Estimates for ideal, clean interfaces

Q: What does ML-r²SCAN+rVV10 give for the cubic BP(111)A/ε-GaSe(0001) interface?
A: The W_sep is 0.35 J/m2.

Q: What does ML-r²SCAN+rVV10 give for the tetragonal BaTiO3(100)/orthorhombic La2TiO5(100) interface?
A: The W_sep is 2.06 J/m2.

Task: estimate the ML-r²SCAN+rVV10 result for Fm-3m Ac(100) on Pm-3m KTaO3(100) (remark: this method failed a lab check: work of separation).
Answer: W_sep 0.71 J/m2

Task: estimate the ML-r²SCAN+rVV10 result for the tetragonal Hf5Te4(100)/cubic TiPtSn(110) interface (remark: this method failed a lab check: work of separation).
Answer: W_sep 1.23 J/m2

Q: What does ML-r²SCAN+rVV10 give for Pnma Co2Si(101) on I-42d AgInS2(110) (remark: this method failed a lab check: work of separation)?
A: The W_sep is 2.11 J/m2.

Q: What does ML-r²SCAN+rVV10 give for the rutile RuO2(110)/tetragonal Ti5Se4(100) interface?
A: The W_sep is 2.4 J/m2.

Q: What does ML-r²SCAN+rVV10 give for the rhombohedral Bi2Te3(0001)/orthorhombic CrSBr(001) interface?
A: The W_sep is 0.19 J/m2.

Q: What does ML-r²SCAN+rVV10 give for the CuZn(110)/HfO2(110) (polar orthorhombic hafnia structure) interface (remark: this method failed a lab check: a work of adhesion's change between two substrates)?
A: The W_sep is 1.34 J/m2.